Learned estimates of DFT results for materials that may not exist:

We ran ML-r2SCAN on Gd9Al3Te2 [P-3m1] and found that its small-sphere absorption in water over the 700–1350 nm range is 6.0 μm²/μm³.

When intermetallic ZrMo4 [C2/m] is calculated with ML-r2SCAN, the small-sphere absorption in water over the 700–1350 nm range is 3.5 μm²/μm³.

When NbAlCrBPd2 [Amm2] is calculated with ML-r2SCAN, the small-sphere absorption in water over the 700–1350 nm range is 4.1 μm²/μm³.

We ran ML-r2SCAN on Mg2Ni5As2 (magnesium nickel arsenide) [P4/mmm] and found that its small-sphere absorption in water over the 700–1350 nm range is 4.7 μm²/μm³.

We ran ML-r2SCAN on Sn4Se5 (tin selenide) [P21/m] and found that its small-sphere absorption in water over the 700–1350 nm range is 3.6 μm²/μm³.

When Pt2CS [R3m] is calculated with ML-r2SCAN, the small-sphere absorption in water over the 700–1350 nm range is 5.4 μm²/μm³.

When ZrCo2B2 (zirconium cobalt boride) [P21/m] is calculated with ML-r2SCAN, the small-sphere absorption in water over the 700–1350 nm range is 4.5 μm²/μm³.

We ran ML-r2SCAN on intermetallic Hf3Co2In3 [P-62m] and found that its small-sphere absorption in water over the 700–1350 nm range is 4.2 μm²/μm³.

We ran ML-r2SCAN on intermetallic Pt2AuIn [I-4m2] and found that its small-sphere absorption in water over the 700–1350 nm range is 5.7 μm²/μm³.

We ran ML-r2SCAN on intermetallic Y2Au4ZnGa3 [P-4m2] and found that its small-sphere absorption in water over the 700–1350 nm range is 5.0 μm²/μm³.

We ran ML-r2SCAN on intermetallic BaYInSn [Pmmm] and found that its small-sphere absorption in water over the 700–1350 nm range is 6.1 μm²/μm³.

We ran ML-r2SCAN on intermetallic Ta4Co8Ga3Al [P4/mmm] and found that its small-sphere absorption in water over the 700–1350 nm range is 3.8 μm²/μm³.

When Zr4N5 (zirconium nitride) [I4/mcm] is calculated with ML-r2SCAN, the small-sphere absorption in water over the 700–1350 nm range is 13 μm²/μm³.

When YHf5Ru6 [P2/m] is calculated with ML-r2SCAN, the small-sphere absorption in water over the 700–1350 nm range is 4.7 μm²/μm³.

We ran ML-r2SCAN on BaCu2Zn9 [I41/amd] and found that its small-sphere absorption in water over the 700–1350 nm range is 3.4 μm²/μm³.

We ran ML-r2SCAN on ScHg2Al [P4/mmm] and found that its small-sphere absorption in water over the 700–1350 nm range is 5.5 μm²/μm³.